Estimated by a model fitted to DFT

* monoclinic HfO2, Br on O's site next to Nb on Hf's site: ML-estimated HSE06 binding energy (positive if they attract) (Br_O(+1) + Nb_Hf(0) → Br_O–Nb_Hf(+1)) 0.33 eV
* 4H-SiC, S(C) diffusing via V(C) in the 0 charge state: ML-r2SCAN migration energy 3.89 eV
* alpha-SnO [P4/nmm], vacancy on the Sn sublattice paired with Cl at an interstitial site at nearest-neighbour distance: surrogate HSE06 complex binding energy with E_F at the conduction band's bottom 1.51 eV
* Nb [Im-3m], Nb-site Li with an adjacent Nb vacancy, bcc: ML-r2SCAN activation energy for migration 0.86 eV
* θ-Al2O3, Nb at a site normally held by Al adjacent to the K_i defect: surrogate HSE06 binding energy (attraction positive) for Nb_Al(+2) + K_i(+1) → Nb_Al–K_i(+3) -0.82 eV
* α-quartz SiO2, cadmium atom occupying a silicon site paired with potassium in place of one silicon atom: ML-HSE06 (remark: shallow levels aren't counted) energy of the -4/-5 transition above the valence band top 4.78 eV
* GeO2 [P42/mnm], Mo migration by the interstitial mechanism, rutile, charge +6: ML-predicted HSE06 migration enthalpy 1.73 eV
* rutile SnO2, extra Li atom between lattice sites and the Ca-on-Sn substitution on neighbouring sites: ML-estimated HSE06 defect-pair binding energy for Ca_Sn(0) + Li_i(+1) → Ca_Sn–Li_i(+1) 0.54 eV
* orthorhombic Si2N2O, B on Si's site next to Ga on N's site: ML-estimated HSE06 binding energy of the complex formed via B_Si(-1) + Ga_N(0) → B_Si–Ga_N(-1) 0.78 eV
* wurtzite AlN, nearest-neighbor pair of a Be_i interstitial and silicon on the nitrogen site: ML-estimated HSE06 (remark: shallow levels aren't counted) +1/-1 thermodynamic level below the CBM 0.94 eV
* zinc-blende InP [F-43m], W-on-In substitution and a single F atom replacing P on neighbouring sites: ML-HSE06 (remark: shallow levels aren't counted) transition level above valence band (+2/+1) 0.68 eV
* zinc-blende AlAs, 1NN complex of Se occupying one As site with interstitial Na: ML-estimated HSE06 pair binding energy for a Fermi level at the valence band's top -0.43 eV